Surrogate-model predictions

According to estimated r²SCAN+rVV10, Bi (0001) bonded to CaZrO₃ (001) (remark: this method failed a lab check: a work of adhesion's change between two substrates) has a work of separation W_sep of 0.4 J m⁻². At the estimated r²SCAN+rVV10 level, the Bi (0001)/Ru₂Si (001) interface shows a work of separation W_sep of 1.8 J m⁻². According to estimated r²SCAN+rVV10, the ScGe (111)/HfRu (110) interface has a work of separation W_sep of 3.2 J m⁻². According to estimated r²SCAN+rVV10, the TaSi₂ (101̄1)/BaI₂ (001) interface (remark: this method failed a lab check: work of separation) has a work of separation W_sep of 0.5 J m⁻². At the estimated r²SCAN+rVV10 level, Pnma CaSnO3(010) on F-43m CuCl(110) shows a work of separation W_sep of 0.9 J m⁻². According to estimated r²SCAN+rVV10, Ce (111) bonded to NiSi₂ (110) (remark: this method has passed no lab check, and failed one on pairs that react) has a work of separation W_sep of 3 J m⁻². At the estimated r²SCAN+rVV10 level, the V₂AlC (0001)/Au₂O₃ (110) interface (remark: this method failed a lab check: work of separation) shows a work of separation W_sep of 6.6 J m⁻². According to estimated r²SCAN+rVV10, the LaMg₃ (100)/Cs₂O (101̄4) interface (remark: this method failed a lab check: work of separation) has a work of separation W_sep of 0.9 J m⁻². At the estimated r²SCAN+rVV10 level, the TiSi (110)/Cs₂PtCl₆ (110) interface (remark: this method failed a lab check: work of separation) shows a work of separation W_sep of 1.1 J m⁻². At the estimated r²SCAN+rVV10 level, the Cu₆Sn₅ (001)/K (100) interface shows a work of separation W_sep of 1.2 J m⁻². According to estimated r²SCAN+rVV10, the WSi₂ (001)/LiGa (111) interface has a work of separation W_sep of 1.9 J m⁻². At the estimated r²SCAN+rVV10 level, the Cr₂AlC (0001)/TiSi (110) interface shows a work of separation W_sep of 4.3 J m⁻².